crystal, space group, case, method, remark, acceptor ionization energy (0/-1) [eV]
ordered BeS0.5Se0.5, R-3m, Be interstitial, ML-r²SCAN with HSE06 band edges, further charges may be stable, 2.91